Calculated results with some random noise added

Compound  Symmetry  Case  Method  Binding energy (positive if they attract) (N_O(+1) + v_O(+2) → N_O–v_O(+3)) [eV]
monoclinic hafnium dioxide  #14  N(O)-Vac(O) pair  approximate DFT-HSE06  0.01